triclinic Cu2HgS4Si (space group P1) was studied in ML-HSE06 hybrid DFT, where its formation energy from the elements equals -0.52 eV per atom.

Within ML-r2SCAN meta-GGA, tetragonal AlPdZr6 (space group I4mm) is found to have a formation energy from the elements of -0.28 eV per atom.